Machine-learning estimates, not calculations

formula, space group, system, theory, result
Si-I, -, F_i-N_i pair, ML-estimated HSE06, binding energy (positive if they attract) (F_i(+1) + N_i(-1) → F_i–N_i(0)) 2.15 eV
sinoite (Si2N2O), -, Ga_Si-Ga_Si pair, ML-predicted HSE06, binding energy (positive if they attract) (Ga_Si(0) + Ga_Si(+1) → Ga_Si–Ga_Si(+1)) 0.57 eV
HfO2, Pca21, In substituting for Hf with a single F interstitial as its nearest neighbour, ML-estimated HSE06, association energy for In_Hf(0) + F_i(+1) → In_Hf–F_i(+1) 0.97 eV
zinc-blende ZnSe, F-43m, complex of a Si atom occupying a Zn site and a Te_Se substitution, surrogate HSE06, binding energy when E_F lies at mid-gap 0.13 eV